Calculated results with some random noise added

compound  space group  case  theory  remark  result
monoclinic HfO2  P21/c  interstitial N next to interstitial N  approximate DFT-HSE06  N_i can rearrange into a lower defect  pair binding energy (energy released on pairing) for $\mathrm{N_{i}}^{+}$ + $\mathrm{N_{i}}^{+}$ -> ($\mathrm{N_{i}}$–$\mathrm{N_{i}}$)$^{2+}$ 1.53 eV
4H-SiC  -  Mg-Cl pair ($\mathrm{Mg_{Si}}$–$\mathrm{Cl_{C}}$)  approximate DFT-HSE06  -  pair binding energy (energy released on pairing) for $\mathrm{Cl_{C}}^{+}$ + $\mathrm{Mg_{Si}}^{2-}$ -> ($\mathrm{Cl_{C}}$–$\mathrm{Mg_{Si}}$)$^{-}$ 2.58 eV